Approximate values: calculated results with some random noise added.

With exchange and correlation described by approximate r²SCAN, the transition level above valence band (-1/-3) for tin substituting for hafnium next to lutetium substituting for hafnium (Sn_Hf–Lu_Hf) in monoclinic HfO₂ is 4.18 eV.
Approximate r²SCAN | nitrogen substituting for oxygen next to fluorine substituting for oxygen (N_O–F_O) in cubic Sc₂O₃ | transition level above valence band (+2/+1) | about 1.2 eV
The approximate PBE0 data give the transition level above valence band (-4/-5) for tantalum substituting for hafnium (Ta_Hf) in ferroelectric orthorhombic HfO₂ (remark: some electrons of Ta_Hf(-4) may be the host's own; some electrons of Ta_Hf(-5) may be the host's own; Ta_Hf(-5) may not be converged) as 6.11 eV.
Here the transition level above valence band (0/-1) for carbon substituting for silicon next to aluminum substituting for silicon (C_Si–Al_Si) in beta-Si₃N₄ is given by approximate PBE0 as about 1.81 eV.
When a vacancy on the germanium sublattice next to silicon substituting for germanium (V_Ge–Si_Ge) in α-quartz GeO₂ (remark: the host may rearrange around Si_Ge–v_Ge(-2); Si_Ge–v_Ge(-4) may not be converged; Si_Ge–v_Ge can rearrange into a lower defect) is treated with approximate r²SCAN, the transition level above valence band (-2/-4) is 4.34 eV.
